Values estimated by a neural network for known or invented materials (not calculations).

We ran ML-r2SCAN on a largely disordered AlPt/a-Al2O3 gate stack (remark: a learned potential made the glass) and found that its unrelaxed work of separation is 2.19 J/m². When the (105) surface of Ta3W4 (I4/mmm) is calculated with ML-BEEF-vdW, on RPBE's structures, the adsorption energy of CO by BEEF-vdW is -2.15 eV. We ran ML-r2SCAN on the CdS(10-10)/TiIr interface and found that its interface energy is 0.08 J/m². We ran an ML model of the study of a defect (r2SCAN+rVV10, against HSE06's band edges, with one trapped carrier's self-interaction removed) on B_C in SnSrTeC (P2_1/c, #14) (remark: further charges may be stable) and found that its defect's formation energy in mid-gap, under the growth that favours it is 1.23 eV.